# Values estimated by a neural network for possibly hypothetical materials

compound & method & remark & electron barrier [eV] \\
\hline
La$_4$Rh$_3$ contact to N-terminated diamond(100) & ML-r2SCAN with HSE06 band edges & this method failed a lab check & 3.48 \\
WB on AlN(10-10) & ML-r2SCAN with HSE06 band edges & this method failed a lab check & 2.67 \\
Sc$_5$Si$_3$ contact to AlGaN$_2$(0001) & ML-r2SCAN with HSE06 band edges & this method failed a lab check & 0.71 \\
Sc$_5$Si$_3$ contact to GaN(0001) & ML-r2SCAN with HSE06 band edges & this method failed a lab check & 0.40 \\
LaB$_6$ contact to InGaP$_2$(001) & ML-r2SCAN with HSE06 band edges & this method failed a lab check & 0.62 \\
VRh contact to BAs(001) & ML-r2SCAN with HSE06 band edges & this method failed a lab check & 1.28 \\
Hf$_5$Si$_3$ contact to In$_2$AsP(110) & ML-r2SCAN with HSE06 band edges & this method failed a lab check & -0.08 \\
Ti$_2$Pd$_3$ contact to BAs(001) & ML-r2SCAN with HSE06 band edges & this method failed a lab check & 1.23 \\
PdSi on H-terminated diamond(001) & ML-r2SCAN with HSE06 band edges & this method failed a lab check & 4.85 \\
NiBi$_2$ contact to ZnO(0001) & ML-r2SCAN with HSE06 band edges & this method failed a lab check & -0.48 \\
AgZn contact to H-terminated diamond(111) & ML-r2SCAN with HSE06 band edges & this method failed a lab check & 4.83 \\
Ta$_5$Si$_3$ contact to GaN(10$\bar{1}$0) & ML-r2SCAN with HSE06 band edges & this method failed a lab check & 0.84 \\
Ti$_3$Ir contact to Ge(111) & ML-r2SCAN with HSE06 band edges & this method failed a lab check & 0.43 \\
HfMo$_2$ contact to β-Ga$_2$O$_3$($\bar{2}$01) & ML-r2SCAN with HSE06 band edges & this method failed a lab check & -0.10 \\
Ni contact to AlN(000$\bar{1}$) & ML-r2SCAN with HSE06 band edges & this method failed a lab check & 3.18 \\
Ag$_3$In contact to Ge(110) & ML-r2SCAN with HSE06 band edges & this method failed a lab check & 0.67 \\
ScRh contact to Si(100), with interfacial Zr & ML-r2SCAN with HSE06 band edges & this method failed a lab check & 0.26 \\
HfRh contact to F-terminated diamond(111) & ML-r2SCAN with HSE06 band edges & this method failed a lab check & 0.45 \\
PtSn$_2$ contact to ZnO(10$\bar{1}$0) & ML-r2SCAN with HSE06 band edges & this method failed a lab check & 0.01 \\
TiIr contact to InAlAs$_2$(001) & ML-r2SCAN with HSE06 band edges & this method failed a lab check & 0.45 \\
LaSe contact to AlGaSb$_2$(110) & ML-r2SCAN with HSE06 band edges & this method failed a lab check & 0.59 \\
AuZn contact to N-terminated diamond(110) & ML-r2SCAN with HSE06 band edges & this method failed a lab check & 2.22 \\
ZrGe on In2AsP(001) & ML-r2SCAN with HSE06 band edges & this method failed a lab check & -0.07 \\
V2Ga5 on InP(001) & ML-r2SCAN with HSE06 band edges & this method failed a lab check & 0.35 \\
LaIr$_5$ contact to 6H-SiC(000$\bar{1}$) & ML-r2SCAN with HSE06 band edges & this method failed a lab check & 0.84 \\
AuZn contact to ZnO(0001) & ML-r2SCAN with HSE06 band edges & this method failed a lab check & -0.06 \\
RhGa on Si(111), with segregated Sc & ML-r2SCAN with HSE06 band edges & this method failed a lab check & 0.50 \\
CoGa3 on β-Ga2O3(100) & ML-r2SCAN with HSE06 band edges & this method failed a lab check & 0.47 \\
TiCu$_2$Al contact to ZnS(001) & ML-r2SCAN with HSE06 band edges & this method failed a lab check & 1.04 \\
Hf contact to AlGaN$_2$(0001) & ML-r2SCAN with HSE06 band edges & this method failed a lab check & 1.37 \\
TiAl2 on GaAs(001) & ML-r2SCAN with HSE06 band edges & this method failed a lab check & 0.44 \\
TiRh$_3$ contact to AlGaSb$_2$(001) & ML-r2SCAN with HSE06 band edges & this method failed a lab check & 0.59 \\